Estimates for ideal, clean interfaces

| Compound | Theory | Remark | Work of separation [J/m2] |
|---|---|---|---|
| PbSe (100) (Fm-3m)/LiI (100) (Fm-3m) stack | ML-r²SCAN+rVV10 | - | 0.49 |
| RbN3 (112) (I4/mcm)/CuAlTe2 (110) (I-42d) stack | ML-r²SCAN+rVV10 | - | 0.39 |
| HoAs (100) (Fm-3m)/BiOF (001) (P4/nmm) stack | ML-r²SCAN+rVV10 | this method failed a lab check: work of separation | 0.88 |
| WSi2 (110) (I4/mmm)/Co (10-10) (P63/mmc) stack | ML-r²SCAN+rVV10 | - | 4.5 |
| Cs2SnCl6 (110) (Fm-3m)/CdS (11-20) (P63mc) stack | ML-r²SCAN+rVV10 | - | 0.17 |
| Rh2P (110) (Fm-3m)/Hf (10-11) (P63/mmc) stack | ML-r²SCAN+rVV10 | - | 4.24 |
| Os (0001) bonded to wurtzite-structured AlN (10−10) | ML-r²SCAN+rVV10 | this method failed its lab check | 2.95 |
| P213 ZrOS(100) on F-43m TiPtSn(100) | ML-r²SCAN+rVV10 | - | 1.52 |
| SrMg2Bi2 (10-11) (P-3m1)/BaSiN2 (010) (Cmce) stack | ML-r²SCAN+rVV10 | - | 0.63 |
| Ir (110) (Fm-3m)/HoNiSb (110) (F-43m) stack | ML-r²SCAN+rVV10 | this method failed a lab check: work of separation | 3.69 |
| NbIr (101) (P4/mmm)/Bi2Te2Se (0001) (R-3m) stack | ML-r²SCAN+rVV10 | this method failed a lab check: work of separation | 1.37 |
| I4/m Ba2CaWO6(001) on Fd-3m ZnGa2O4(100) | ML-r²SCAN+rVV10 | - | 2.08 |
| Zr (0001) (P63/mmc)/In6WO12 (0001) (R-3) stack | ML-r²SCAN+rVV10 | this method failed a lab check: work of separation | 4.14 |
| Pnma SrH2(100) on Cmcm TlI(010) | ML-r²SCAN+rVV10 | - | 0.43 |
| ThRh3 (100) (Pm-3m)/BaZrO3 (110) (Pm-3m) stack | ML-r²SCAN+rVV10 | this method failed a lab check: work of separation | 1.63 |
| Pnnm CuSe2(010) on Fm-3m YSe(100) | ML-r²SCAN+rVV10 | - | 1.83 |
| GaP (111)B (F-43m)/Si (111) (Fd-3m) stack | ML-r²SCAN+rVV10 | - | 2.32 |
| Pm-3m MgAu(100) on Fm-3m Li3Sb(100) | ML-r²SCAN+rVV10 | this method failed a lab check: work of separation | 1.49 |
| Ra (110) (Im-3m)/AlN (11-20) (P63mc) stack | ML-r²SCAN+rVV10 | this method failed a lab check: work of separation | 0.9 |
| SrHCl (001) (P4/nmm)/MgBe2N2 (10-11) (P-3m1) stack | ML-r²SCAN+rVV10 | - | 0.25 |
| Y2C (0001) (R-3m)/Mo (110) (Im-3m) stack | ML-r²SCAN+rVV10 | - | 3.11 |
| Pt3Sn (111) bonded to delafossite-structured PdCoO2 (01−12) | ML-r²SCAN+rVV10 | this method has passed no lab check, and failed one on pairs that react | 1.85 |
| HfS2 (0001) (P-3m1)/CaIn2P2 (0001) (P63/mmc) stack | ML-r²SCAN+rVV10 | - | 0.81 |
| Li (110) bonded to C49-structured HfSi2 (111) | ML-r²SCAN+rVV10 | this method has passed no lab check, and failed one on pairs that react | 2.06 |
| Al (100) (Fm-3m)/Nb3Pt (100) (Pm-3n) stack | ML-r²SCAN+rVV10 | - | 4.1 |
| Fm-3m Cs2SnCl6(100) on I4/mmm SrO2(001) | ML-r²SCAN+rVV10 | - | 0.19 |
| Cmce Ga(111) on R-3m Bi2Te3(0001) | ML-r²SCAN+rVV10 | this method failed a lab check: work of separation | 0.55 |
| Tm (0001) (P63/mmc)/KNdS2 (0001) (R-3m) stack | ML-r²SCAN+rVV10 | this method failed a lab check: work of separation | 0.38 |
| Ag2BaSnS4 (001) (I222)/SrCl2 (110) (Fm-3m) stack | ML-r²SCAN+rVV10 | - | 0.52 |
| Li2Te (110) (Fm-3m)/Ca4Sb2O (001) (I4/mmm) stack | ML-r²SCAN+rVV10 | - | 0.39 |
| RuSi (100) (P213)/KPrTe2 (10-14) (R-3m) stack | ML-r²SCAN+rVV10 | - | 1.43 |
| AgLaOS (001) (P4/nmm)/SrHfO3 (101) (Pnma) stack | ML-r²SCAN+rVV10 | - | 1.28 |